compound, space group, system, functional, remark, result
Sc2B2S4O3, Pm, at 300 K, ML-r²SCAN, -, frequency below which phonons contribute 50% of κL 66.7 cm^-1
InSc2Se4, #227, -, ML-r²SCAN, -, mean imaginary dielectric constant ε₂ due to interband transitions at wavelengths of 800 to 2500 nm 3.9
Al7BN8, #8, chromium on the aluminum site (CrAl), ML-r2SCAN with HSE06 band edges, further charges may be stable, (+/0) level's depth below the conduction band minimum 2.81 eV
GdK3Mo6O27Sc4, #11, -, ML-r²SCAN, -, C13 29 GPa
S2SiSr2Te2, #40, -, ML-r2SCAN and r2SCAN+rVV10, -, vibrational part of the static dielectric constant 5.5
As4Nd4O3SSe12, #6, -, ML-r2SCAN+rVV10 and r2SCAN, -, conduction-band polaron mass 0.61 m_0
B6Co2Mg, #71, -, ML-r²SCAN, -, bulk modulus (K) 224 GPa
Sr2BN2Cl, R-3m, -, ML-r²SCAN, -, F_vib(600 K) -80 meV atom⁻¹
Si3TeTh2, #123, -, ML-r²SCAN, -, real dielectric function ε1(633 nm) 4.3
O6V3Zn, #12, -, ML-r2SCAN+rVV10, -, magnitude of the spin polarization at the Fermi level 93.5 %
Nb (110)/YAlO3 (010) interface, -, -, ML-r2SCAN+rVV10, -, interlayer distance at the interface 1.65 Å
AlCaPd2, #6, -, ML-r²SCAN, -, bulk modulus (K) 72 GPa
Na3Bi2CrO6, C2/m, -, ML-r2SCAN+U shifted to the HSE06 gap, -, estimated onset energy in excess of the band gap Eg 0.525 eV
CeKMnO6, #149, -, ML-r²SCAN, -, cohesive energy per atom 5.02 eV/atom
As6Mn7O24, #2, -, ML-r2SCAN+U, -, effective mass of electrons along the crystallographic c axis 3.9 m_0
Cu2SnTe3 (010) on top of LaBi (100), -, -, ML-r2SCAN+rVV10, -, contact potential difference (CPD) 0.73 eV